Estimates, from a fitted model

# ML-estimated volume per atom [Å³]; ML-estimated formation enthalpy [eV/atom]; ML-estimated highest phonon frequency [cm⁻¹]
K6Zr2S6O, 28.3 -1.79 522
Te3W2I8Se4O2, 32.4 -0.40 661
BaGdN2O5, 14.26 -1.81 1318
CsV2PSe10, 27.6 -0.56 482
LiYGeO4, 12.36 -2.85 808
AgZnCl3, 24.0 -1.11 299
K4Hf2TiC4O16, 13.14 -2.46 1453
P2NiH4O8, 9.66 -1.79 2819